# A fitted model's guesses for possibly hypothetical materials (not first-principles results)

Crystal, Functional, γ_int [J/m2]
Zr2Ga on GaAs(001), ML-r2SCAN meta-GGA, -0.16